Machine-learning estimates, not calculations

Q: What does ML-DFT-HSE06 give for Fe on Hf's site next to Fe on Hf's site in monoclinic HfO2 (P21/c) (remark: shallow levels aren't counted)?
A: The charge-state transition level (-2/-3) referenced to the VBM is 3.69 eV.

Task: estimate the surrogate DFT-HSE06 result for the complex formed by carbon-site platinum and the sodium interstitial in 4H-silicon carbide (P63mc) (remark: shallow levels aren't counted).
Answer: charge-state transition level (+2/+1) under the CBM 2.13 eV

Task: estimate the ML-DFT-HSE06 result for the complex formed by gallium-site aluminum and the cobalt interstitial in gallium nitride (GaN).
Answer: Eb for neutral defects (positive if bound) 0 eV